Machine-learning estimates, not calculations

When the cubic Ca(111)/trigonal TiSe₂(0001) interface is calculated with surrogate r2SCAN+rVV10, the separation work is 2.01 J m-2.
We ran surrogate r2SCAN+rVV10 on the hexagonal CaAgP(10-10)/cubic BaTe(100) interface and found that its separation work is 0.81 J m-2.